Predictions of a model fitted to DFT for real and hypothetical materials (not simulated directly).

ML-HSE06 gives orthorhombic Ba₆Ca₃Mg₅Te₂O₂₀ (Ima2) a predicted band gap Eg of 4.14 eV.

ML-r²SCAN+rVV10 with HSE06 band edges gives Fm-3m Ag(110) on P-43m Cu3VSe4(100), fit 2 (remark: this method failed a lab check) an n-type SBH of 0.54 eV.

ML-r²SCAN+rVV10 with HSE06 band edges gives cubic PbSe (100) with a β-Zr₂N₂S (0001) overlayer a valence band offset (Zr₂N₂S relative to PbSe) of -0.98 eV.

ML-r²SCAN with HSE06's shift gives amorphous 74.2TiO₂-25.8Al₂O₃ (mol%) (remark: a learned potential made the glass; this method failed a lab check) a predicted optical band gap (Tauc) of 4.14 eV.

ML-HSE06 gives orthorhombic Cs₃AsS₄ (Pnma) a predicted band gap Eg of 3.47 eV.

an ML model of the study of a defect (r²SCAN+rVV10, against HSE06's band edges) gives a Lu-for-Ca substitution in rhombohedral Ca₂SbI (R3̄m) (remark: further charges may be stable) a defect formation energy for a midgap Fermi level, minimized over the allowed atomic chemical potentials of 0.26 eV.

ML-PBEsol predicts that tetragonal CoIr₂Be (P4/mmm) has an electrical resistivity at 300 K of 10.5 micro-ohm cm.

ML-HSE06 predicts that a Pt substitutional in cubic Si (Fd3̄m) (remark: further charges may be stable) has a (0/1-) acceptor level above the valence band of 0.98 eV.